Estimated by a model fitted to DFT

Compound; Symmetry; System; Theory; Remark; Result
corundum (aluminium oxide); -; In_Al-Hᵢ complex; ML-estimated hybrid DFT (HSE06); -; binding energy (positive if they attract) (between neutral defects) 0.16 eV
anatase (titania); -; Mg_Ti-Sc_Ti complex; estimated hybrid DFT (HSE06); shallow levels aren't counted; transition level above valence band (-1/-3) 1.36 eV
β-silicon nitride; -; Zr_Si-Hᵢ complex; surrogate hybrid DFT (HSE06); -; binding energy (positive if they attract) (Fermi level at the conduction band's bottom) -0.15 eV
4H-silicon carbide; -; Al_C-Sr_Si complex; surrogate hybrid DFT (HSE06); -; binding energy (positive if they attract) (Fermi level at mid-gap) 1.51 eV
w-aluminum nitride; -; Y_Al-Beᵢ complex; estimated hybrid DFT (HSE06); -; binding energy (positive if they attract) (Y_Al(0) + Be_i(0) → Y_Al–Be_i(0)) 0.46 eV
wurtzite gallium(III) nitride; -; P_N-Niᵢ complex; ML-hybrid DFT (HSE06); -; binding energy (positive if they attract) (P_N(0) + Ni_i(+2) → P_N–Ni_i(+2)) 0.34 eV
zinc-blende ZnTe; F-43m; migration of the Fe interstitial, charge state +2; ML-DFT (r2SCAN); -; migration barrier 0.56 eV
MoS2; P63/mmc; Cl migration by the interstitial mechanism, bulk 2H, charge +1; ML-estimated DFT (r2SCAN); -; migration barrier 0.75 eV